Rough figures, taken from calculations and perturbed at random

InGaZnO4 (P2/m), H interstitial adjacent to F on the O sublattice, an ordered alloy / approximate HSE06 (remark: at or just beyond a band edge in HSE06) / thermodynamic charge transition level (+2/0) from the valence band: 3.06 eV
wurtzite AlN, O_N-Zn_Al complex / approximate HSE06 / +1/0 charge-state transition energy above the VBM: 0.31 eV